Estimates for ideal, clean interfaces

Formula; Functional; Remark; W_sep [J m⁻²]
P-3m1 Li2CeP2(10-11) on Fm-3m RbF(100); ML-r2SCAN+rVV10; -; 0.51
tetragonal Ir₃Si (001)/cubic Cu₃VS₄ (110) interface; ML-r2SCAN+rVV10; this method failed a lab check: work of separation; 1.86
P63/mmc Mg(0001) on P21/c Pt5Se4(001); ML-r2SCAN+rVV10; -; 1.88
cubic NbN (100)/tetragonal NaMgAs (001) interface; ML-r2SCAN+rVV10; this method failed a lab check: work of separation; 0.54
Fm-3m PbTe(110) on Pa-3 MgSe2(110); ML-r2SCAN+rVV10; -; 0.8
tetragonal TaO₂ (100)/cubic InAs (111)A interface; ML-r2SCAN+rVV10; this method failed a lab check: work of separation; 1.19
tetragonal Cr₅B₃ (101)/cubic ScRh₃ (110) interface; ML-r2SCAN+rVV10; -; 5.38
P63/mmc Ti3Al(10-10) on I-4 Zr3Te(100); ML-r2SCAN+rVV10; -; 3.13
hexagonal Mg (101̄0)/cubic Mg₂Sn (111) interface; ML-r2SCAN+rVV10; this method failed a lab check: work of separation; 0.88
LaGaO₃ (100) covered by Pb (001); ML-r2SCAN+rVV10; this method failed a lab check: a work of adhesion's change between two substrates; 0.57
P4/mmm CoPt(101) on Cmcm ZrSi2(021); ML-r2SCAN+rVV10; -; 3.57
Fd-3m NdPt2(100) on I-4 ZnGa2Se4(100); ML-r2SCAN+rVV10; this method failed a lab check: work of separation; 1.84